Surrogate-model predictions

Task: estimate the estimated r2SCAN result for C(i) in the -2 charge state in Si3N4 (P63/m) (β-phase).
Answer: migration barrier 1.1 eV

Task: estimate the surrogate r2SCAN result for the -3 state of Lu on Ga moving with a neighbouring V_Ga in zinc-blende GaP.
Answer: migration barrier 2.29 eV

Q: What does ML-predicted HSE06 give for the first-neighbour pair formed by substitutional B on the Ga site and a single Re atom replacing Ga in zinc-blende GaAs (F-43m) (remark: shallow levels aren't counted)?
A: The E(+2/+1) − E_VBM is 0.23 eV.

Q: What does ML-estimated HSE06 give for one O atom in an interstitial position immediately neighbouring F at an interstitial site in sapphire (Al2O3) (remark: shallow levels aren't counted)?
A: The thermodynamic charge transition level (+1/0) from the valence band is 1.48 eV.

Task: estimate the ML-predicted r2SCAN result for the interstitial Au atom carrying total charge +1 in Ge (Fd-3m) (diamond-cubic).
Answer: energy barrier for diffusion (excluding formation) 0.2 eV

Q: What does ML-HSE06 give for I substituting for O and the Al_Zn substitutional defect side by side in InGaZnO4 (P2/m) (an ordered alloy)?
A: The fixed-charge binding energy (q = +2) is -0.49 eV.

Task: estimate the ML-predicted HSE06 result for C substituting for O with a single F interstitial as its nearest neighbour in wurtzite ZnO (P63mc).
Answer: binding energy (positive if they attract) (Fermi level at mid-gap) 1.47 eV

Task: estimate the estimated HSE06 result for a nearest-neighbor pair of an Y_Al substitution and iron in place of one aluminum atom in wurtzite AlN.
Answer: complex binding energy, Fe_Al(+1) + Y_Al(0) → Fe_Al–Y_Al(+1) 0.23 eV

Q: What does ML-HSE06 give for a single N atom replacing O paired with Mn occupying one Sc site at nearest-neighbour distance in bixbyite Sc2O3?
A: The binding energy (positive if they attract) (between neutral defects) is 0.98 eV.

Task: estimate the ML-HSE06 result for a Mn interstitial paired with an O_i interstitial in silicon.
Answer: binding energy (positive if they attract) (Mn_i(+1) + O_i(0) → Mn_i–O_i(+1)) 0.83 eV

Q: What does ML-predicted r2SCAN give for Te hopping via vacancies in ZrN (Fm-3m) (rock-salt, on N's site, paired with a vacancy of N)?
A: The long-range migration barrier is 4.23 eV.

Q: What does surrogate HSE06 give for substitutional Hf on the Si sublattice next to a Na_Si substitution in α-quartz SiO2 (P3221)?
A: The binding energy for Hf_Si(0) + Na_Si(-3) → Hf_Si–Na_Si(-3) is 0.24 eV.

Task: estimate the ML-estimated HSE06 result for an interstitial Li atom in the first coordination shell of Nb at a site normally held by Ga in beta-Ga2O3.
Answer: binding energy (positive if they attract) (Nb_Ga(+1) + Li_i(+1) → Nb_Ga–Li_i(+2)) -0.35 eV

Q: What does ML-HSE06 give for the Zr vacancy and Cu substituting for Si on neighbouring sites in zircon-type ZrSiO4 (remark: shallow levels aren't counted)?
A: The +1/0 level, VBM-referenced is 0.87 eV.

Task: estimate the ML-predicted HSE06 result for substitutional F on the O site immediately neighbouring the Cu interstitial in monoclinic HfO2 (remark: shallow levels aren't counted).
Answer: position of the +2/0 level above the VBM 4.49 eV

Q: What does ML-HSE06 give for F on O's site next to Mn on Si's site in HfSiO4 (I41/amd) (remark: shallow levels aren't counted)?
A: The +2/+1 thermodynamic level (from VBM) is 1.28 eV.

Q: What does ML-predicted HSE06 give for Zr in place of one Hf atom beside a F atom occupying an O site in Hf0.5Zr0.5O2 in hafnia's polar orthorhombic form, with Hf and Zr in alternate (001) planes?
A: The E_B (neutral) is 0.28 eV.

Q: What does ML-estimated HSE06 give for Cu on Ge's site next to In on Si's site in SiGe, ordered as zinc blende (the real alloy is random)?
A: The pair binding energy for a Fermi level at the valence band's top is 0.74 eV.

Task: estimate the ML-estimated HSE06 result for copper on the tin site next to an extra, interstitial carbon atom in rutile SnO2 (P42/mnm).
Answer: pair binding energy (Cu_Sn(-1) + C_i(+2) → Cu_Sn–C_i(+1)) 5.1 eV

Q: What does ML-predicted HSE06 give for the nearest-neighbour pair of one In atom in place of a host Si atom and an empty Si lattice site in 3C-SiC (remark: shallow levels aren't counted)?
A: The ε(0/-1) referenced to the valence band edge is 0.93 eV.

Task: estimate the surrogate HSE06 result for a Na atom occupying an Al site beside B in place of one La atom in rhombohedral perovskite LaAlO3.
Answer: defect-pair binding energy for B_La(0) + Na_Al(0) → B_La–Na_Al(0) 1.6 eV

Q: What does estimated HSE06 give for the Mo_Ti-Nb_Ti pair in anatase TiO2?
A: The neutral-state association energy is -0.01 eV.

Q: What does ML-predicted HSE06 give for a Cd_Ga substitution next to a Ti_Ga substitution in wurtzite GaN (remark: shallow levels aren't counted)?
A: The thermodynamic charge transition level (+1/0) from the valence band is 0.06 eV.

Q: What does estimated r2SCAN give for the interstitial Hf atom [0] in Si2N2O (orthorhombic)?
A: The hopping barrier for long-range diffusion is 1.13 eV.

Task: estimate the ML-r2SCAN result for the +2 state of mobile interstitial Ge in litharge-type SnO.
Answer: migration energy 0.99 eV

Task: estimate the surrogate HSE06 result for Se occupying one N site paired with Ba occupying one B site at nearest-neighbour distance in BN (F-43m).
Answer: binding energy (positive if they attract) (Ba_B(+1) + Se_N(+1) → Ba_B–Se_N(+2)) 0.43 eV

Q: What does estimated HSE06 give for Na atom at an interstitial site [+1] in ZrO2 (tetragonal)?
A: The migration barrier is 1.89 eV.

Q: What does ML-estimated r2SCAN give for the interstitial Cl atom in the +1 charge state in La2O3 (hexagonal)?
A: The migration barrier is 1.21 eV.

Q: What does ML-estimated HSE06 give for a complex of Cd on the Ca site and Ti at a Ca site in CaF2 (Fm-3m)?
A: The complex binding energy, Cd_Ca(0) + Ti_Ca(+1) → Cd_Ca–Ti_Ca(+1) is 0.26 eV.

Q: What does ML-HSE06 give for gold at a carbon site paired with a phosphorus atom occupying a carbon site in diamond (remark: shallow levels aren't counted)?
A: The ε(0/-1) − E_V is 2.94 eV.

Q: What does estimated HSE06 give for one Fe atom in place of a host In atom immediately neighbouring one H atom in an interstitial position in bixbyite In2O3 (Ia-3)?
A: The binding energy (positive if they attract) (between neutral defects) is 0.94 eV.

Task: estimate the surrogate HSE06 result for the B-on-Mo substitution next to substitutional Zr on the Mo site in bulk 2H-MoS2 (remark: shallow levels aren't counted).
Answer: -1/-2 level, VBM-referenced 0.32 eV